| formula | symmetry | case | theory | remark | trap level Et − Ev (0/-1) [eV] |
|---|---|---|---|---|---|
| CuGeAsS | R3m | aluminum replacing germanium (Al_{Ge}) | ML-HSE06 | further charges may be stable | 0.05 |
| Ag2MgSiSe3Te | Cmc21 | missing silver atom (V_{Ag}) | ML-HSE06 | further charges may be stable | 0.10 |
| Cu2PoS3 | Cc | sulfur-on-polonium antisite defect (S_{Po}) | ML-r2SCAN with HSE06 band edges | further charges may be stable | 0.61 |
| ErZnPO | R-3m | Li on Zn's site | ML-HSE06 | further charges may be stable; 4f levels left out | 0.00 |
| Sn2(BO3)Cl | P321 | chlorine self-interstitial (Cl_{i}) | ML-r2SCAN with HSE06 band edges | further charges may be stable | 0.91 |
| Zn4Ta2O9 | P21 | missing tantalum atom (V_{Ta}) | ML-r2SCAN with HSE06 band edges | further charges may be stable | 1.55 |
| PrBS3 | Pna21 | P on Pr's site | ML-r2SCAN+rVV10 with HSE06 band edges | further charges may be stable; 4f levels left out | 2.41 |
| Al4C3 | R-3m | Be on C's site | ML-r2SCAN with HSE06 band edges | further charges may be stable | 0.44 |
| MoTe2 | R3m | niobium replacing molybdenum (Nb_{Mo}) | ML-r2SCAN+rVV10 with HSE06 band edges | further charges may be stable | 0.08 |
| ordered In0.875Ga0.125Sb | F-43m | antimony self-interstitial (Sb_{i}) | ML-r2SCAN+rVV10 with HSE06 band edges | further charges may be stable | 0.43 |
| CsMgInAs2 | C2/m | nitrogen replacing arsenic (N_{As}) | ML-HSE06 | further charges may be stable | 1.40 |
| MoSiP2S | P3m1 | rhenium replacing molybdenum (Re_{Mo}) | ML-DD-RSH-CAM | further charges may be stable | 1.20 |
| Ca2NbN3 | C2/c | V on Nb's site | ML-HSE06 | further charges may be stable | 2.31 |
| MgCO3 | R-3c | nitrogen replacing oxygen (N_{O}) | ML-HSE06 | further charges may be stable | 3.51 |
| La2(SeO3)3 | Pnma | H on O's site | ML-r2SCAN with HSE06 band edges | further charges may be stable | 2.88 |
| Li2SeO4·H2O | P21 | holmium replacing lithium (Ho_{Li}) | ML-r2SCAN with HSE06 band edges | further charges may be stable; 4f levels left out | 5.03 |
| Y3O4Cl | Cmcm | missing chlorine atom (V_{Cl}) | ML-HSE06 | further charges may be stable | 5.21 |
| AgMg2InSe4 | I-42m | Ag on Mg's site | ML-r2SCAN+rVV10 with HSE06 band edges | further charges may be stable | 0.84 |
| CaBeSn2As4 | I-4 | interstitial H | ML-r2SCAN+rVV10 with HSE06 band edges | further charges may be stable | 0.71 |
| Ba2Si5N8 | Pmn21 | missing nitrogen atom (V_{N}) | ML-HSE06 | further charges may be stable | 3.49 |
| ScPSe3S | P-1 | arsenic replacing selenium (As_{Se}) | ML-HSE06 | further charges may be stable | 1.19 |
| ZnSnSb2 | I-42d | lithium replacing zinc (Li_{Zn}) | ML-HSE06 | further charges may be stable | 0.02 |
| MgAl2SiN4 | I-42m | carbon replacing nitrogen (C_{N}) | ML-r2SCAN with HSE06 band edges | further charges may be stable | 2.48 |
| SrF2 | Fm-3m | lithium replacing strontium (Li_{Sr}) | ML-r2SCAN with HSE06 band edges | further charges may be stable | 2.56 |